Learned estimates of DFT results (not simulated directly).

Task: estimate the ML-DD-RSH-CAM result for Hf on Si's site in K2HfSi3O9 in P63/m (remark: further charges may be stable).
Answer: (0/-1) CTL below the CBM 0.79 eV

Q: What does ML-r2SCAN meta-GGA give for BaB2Te4 in Cc (evaluated at temperature T = 300 K)?
A: The κ_L at 100 nm grain size is 0.48 W/m-K.